Properties predicted by machine learning for known or invented materials.

[ML-DFT (r2SCAN)] orthorhombic Sc2MgCN4 (Pmn21): static dielectric constant = 12.9
[ML-r2SCAN, quasi-harmonic to first order] Ti4NbCo5 (P21/m): mean linear thermal expansion at 300 K by r2SCAN = 7.7 10⁻⁶/K
[ML-DFT (r2SCAN)] orthorhombic CuPbTiS3 (C2221): electronic permittivity by r2SCAN = 12.9
[ML-r2SCAN+rVV10] (0001)-oriented trigonal Ca5Nb4O15 surface (P-3c1): ionization energy = 5.88 eV